A fitted model's guesses (not calculations)

Task: estimate the ML-r2SCAN+rVV10 with HSE06 band edges result for NaCl(100) on a cubic GaN(110) substrate.
Answer: hole barrier from NaCl into GaN -2.27 eV

Task: estimate the ML-r2SCAN with HSE06 band edges result for a H_i center in Cd3O4Zn (No. 31) (growth conditions most conducive to defect formation) (remark: further charges may be stable).
Answer: energy of defect formation with the Fermi level at the gap centre -0.48 eV